Machine-learning estimates, not calculations

We ran ML-predicted DFT-HSE06 on a pair made of a Hf-site vacancy and a Fe interstitial defect in polar orthorhombic hafnium oxide in Pca21, No. 29 (remark: shallow levels aren't counted) and found that its charge-state transition level (2+/0) referenced to the VBM is 1.54 eV.